Neither calculated nor measured, every value below is a machine-learned model's estimate of what the named method would find. Some random noise has been added.

Surrogate r2SCAN relaxed separation work (lower of the values for leaving the impurity on the film or on the substrate) for a film of Ru(0001) on β-silicon nitride-type Si3N4(10-10) with 9.1e14 Cl atoms per square centimetre at the interface (remark: not checked against measurements): 0.46 J/m2.
The table lists the surrogate HSE06 total binding energy (neutral cluster relative to all its separate neutral parts, positive if bound) for a single Mg3NV defect in silicon as 6.3 eV.
The value we adopt for the surrogate HSE06 interstitial trapping energy (energy before capture minus energy after, neutral charge states throughout) of one Na atom in an interstitial position bound to the vacancy-centred In2V cluster in Si (Fd-3m) is 1.5 eV.
For an extra Nb atom between lattice sites adjacent to the Li-on-Si substitution in silicon, we find the surrogate HSE06 pair binding strength (energy by which the neutral pair lies below its separate neutral constituents) to be 2.98 eV.
[surrogate HSE06] The pairing energy (isolated neutral defects minus neutral pair, positive if bound) for the nearest-neighbour pair of the Mo_Si substitutional defect and one Ge atom in place of a host Si atom in silicon is -0.5 eV.
Turning to MgO with Zn at an interstitial site sitting right next to La substituting for Mg, the surrogate HSE06 association energy (energy released on pairing, with all species neutral) amounts to 1.7 eV.
Based on surrogate r2SCAN+rVV10, the work of separation (relaxed, with the impurity staying on whichever surface gives the lower energy) for Mo(110) on tetragonal zirconia-type ZrO2(001) with a sheet density of 5.5e14 Cl atoms per cm² trapped beneath the film (remark: this method failed a lab check: a work of adhesion's change between two substrates) is estimated at 0.5 J/m².
Within surrogate r2SCAN, the work of separation (relaxed, with the impurity staying on whichever surface gives the lower energy) for the Sb(0001)/wurtzite-type ZnO(10-10) interface with 6.0 atoms of Cl per square nanometre (remark: not checked against measurements) comes to 0.3 J/m².
For one Cl atom in an interstitial position in the first coordination shell of the Ta_Ge substitutional defect in Ge (Fd-3m), surrogate HSE06 gives the neutral binding energy (referenced to the two isolated neutral defects, positive if pairing is favoured) as 1.57 eV.
According to surrogate r2SCAN, the segregation energy for an interface between Gd3Si5 (AlB2 type with ordered vacancies) and Ge(001) containing a substitutional Al atom (remark: an idealized interface) equals -0.5 eV.
Entry for Ga at a site normally held by Si at the interface of YGe (CrB type) on Si(110) (remark: an idealized interface): surrogate r2SCAN best-site segregation energy (interface minus semiconductor interior) = -1.1 eV.
For a layer of V(110) on a substrate of fluorite-type PbF2(111) with a sheet density of 1.0e15 N atoms per cm² sandwiched between them (remark: not checked against measurements), surrogate r2SCAN gives the impurity-modified work of separation as 0.19 J/m2.
According to surrogate HSE06, the pair dissociation energy (energy needed to split the neutral pair into isolated neutral defects) for H on the O sublattice as a nearest neighbour of a single Hf atom replacing Sn in rutile SnO2 equals -0.2 eV.
